# Surrogate-model predictions for known or invented materials

When the Cd(0001)/monolayer α-In2Se3 (octahedral In down) contact is calculated with ML-r2SCAN+rVV10 with HSE06 band edges (remark: this method failed a lab check), the Schottky barrier Φ_n is -0.6 eV. When CsZn2(BO3)Cl2 (space group P2) (at 300 K) is calculated with ML-r²SCAN, the lattice thermal conductivity without isotope scattering is 0.8 W m⁻¹ K⁻¹. We ran ML-r²SCAN on Sr2Fe2OS2F2 (space group I4/mmm) (at 300 K) and found that its lattice thermal conductivity without isotope scattering is 3 W m⁻¹ K⁻¹. When Al5Mn4Mo (space group P4/mmm) is calculated with ML-PBEsol, the predicted VBM–CBM gap is 0.0 eV. When the (010) surface of CsBaNa2AuO3 (space group P21/c) (from the bulk band edges) is calculated with ML-HSE06, the valence band maximum below the vacuum level is 3.4 eV. We ran ML-HSE06 on SnS3 (space group P4/mmm) and found that its predicted VBM–CBM gap is 0.0 eV. We ran ML-r2SCAN+rVV10 on AsC4OBH7Cl (space group C2/m) and found that its effective mass of a hole (m*_h) is 4 m_e. We ran ML-r²SCAN on an Al3Y electrode on a-HfO2 (remark: a learned potential made the glass; this method failed a lab check) and found that its effective metal work function is 3.4 eV. When Ce4Hf2Al6CoCu4Ni (space group Amm2) is calculated with ML-r²SCAN, the predicted VBM–CBM gap is 0.0 eV. When the LaAlxIn1−xO3 (x = 0.25)/KTaO3 heterojunction, (001) orientation, at the in-plane lattice constant of YInO3 is calculated with an ML model of a dielectric-dependent hybrid+SOC (remark: this method failed a lab check), the barrier height for holes going from LaAl0.25In0.75O3 to KTaO3 is 0.2 eV. We ran ML-HSE06+SOC on the GaAs1−xSbx (x = 0.125)/In0.3125Al0.25Ga0.4375As heterojunction, (001) orientation, at the in-plane lattice constant of In0.3125Ga0.6875As (remark: this method failed a lab check) and found that its barrier height for holes going from GaAs0.875Sb0.125 to In0.3125Al0.25Ga0.4375As is 0.3 eV. When Te/ZnS0.0625Se0.9375 on GaP(001) is calculated with ML-HSE06+SOC (remark: this method failed a lab check), the barrier height for electrons going from Te to ZnS0.0625Se0.9375 is 0.5 eV.